Q: What does ML-r2SCAN+rVV10 give for monoclinic ordered In₀.₅Ga₀.₅SO₄F [#14]?
A: The modulus of elasticity in shear is 38 GPa.

Task: estimate the ML-r2SCAN+rVV10 with HSE06 band edges result for the cubic ErMg (100)/rhombohedral Ba₂NF (0001) interface (remark: this method failed a lab check; 4f levels left out).
Answer: electron barrier height 0.6 eV

Task: estimate the ML-HSE06 result for the point defect Sᵢ in cubic As₆Mg₄N₁₂S [#217] (remark: further charges may be stable).
Answer: acceptor ionization energy (-1/0) 3.8 eV

Task: estimate the ML-HSE06 result for N on Te's site in SrTe [Fm-3m] (remark: further charges may be stable).
Answer: acceptor ionization energy (-1/0) 0.9 eV

Task: estimate the ML-r2SCAN result for the interchange of one Co atom and one Ti atom in orthorhombic CoRhTi₂ [#51] (charge: 0).
Answer: swap energy ΔE_swap for two nearby atoms 1.1 eV

Q: What does ML-HSE06 give for monoclinic NP₃Ti₂Zn₂ [#5]?
A: The estimated band-gap energy is 1.0 eV.

Q: What does ML-r2SCAN give for tetragonal AgInSr₆ [#139]?
A: The bulk modulus B is 18 GPa.

Q: What does ML-r2SCAN give for the (211) surface plane of tetragonal Al₄PdRh₃ [#123]?
A: The vacuum work function is 4.6 eV.

Task: estimate the ML-HSE06 result for orthorhombic Li₂Na₂Ni₃O₁₂Si₂Sr₃ [#44].
Answer: formation energy -2.3 eV atom⁻¹

Q: What does ML-r2SCAN give for triclinic CuHfZn₁₁ [#2]?
A: The plasma frequency ωp is 4.9 eV.

Task: estimate the ML-r2SCAN+rVV10 result for triclinic C₁₆H₈Cl₃Cu₂As₄S₄Se₄ [#2].
Answer: bulk modulus B 16 GPa

Task: estimate the ML-r2SCAN result for tetragonal Bi₅Co₅Nb₄ [#82].
Answer: modulus of elasticity in shear 64 GPa

Q: What does ML-r2SCAN+rVV10 give for the (010) surface plane of monoclinic ordered Mg₀.₂₅Zn₀.₃₇₅Cd₀.₃₇₅Te₀.₅Se₀.₅ [#9]?
A: The ionization potential (IP) is 5.8 eV.

Task: estimate the ML-r2SCAN with HSE06 band edges result for the point defect Mg_Al in monoclinic Al₂CaO₄ [#11] (under the most favorable growth conditions for the defect) (remark: further charges may be stable).
Answer: formation energy (EF = Eg/2) -0.5 eV

Q: What does ML-r2SCAN+U+rVV10 give for Co(OH)F [Pnma]?
A: The conduction-band effective mass is 3 m_0.

Q: What does ML-r2SCANh give for tetragonal O₁₅Pt₂Si₆Zr [#136] (remark: without LO-TO splitting)?
A: The highest optical phonon frequency at Γ is 1225 cm-1.